Surrogate-model predictions

Within surrogate HSE06, the scandium–tellurium complex (Sc_Si–Te_Si) in 4H-silicon carbide in P6₃mc is found to have an Eb (positive means attraction) for Sc_Si⁻ + Te_Si²⁺ -> (Sc_Si–Te_Si)⁺ of 0.9 eV. The titanium–chromium complex (Ti_Ga–Crᵢ) in monoclinic gallium oxide was studied in ML-predicted HSE06, where its Eb (positive means attraction) for EF = Ev + Eg/2 equals -0.75 eV. The barium–hafnium complex (Ba_Hf–Hfᵢ) in monoclinic hafnium oxide in P2₁/c was studied in ML-predicted HSE06, where its Eb (positive means attraction) for Ba_Hf²⁻ + Hfᵢ³⁺ -> (Ba_Hf–Hfᵢ)⁺ equals 2.01 eV. The arsenic–magnesium complex (As_N–Mg_Al) in aluminum nitride (AlN) was studied in surrogate HSE06, where its Eb (positive means attraction) for neutral pair from neutral constituents equals 1.48 eV.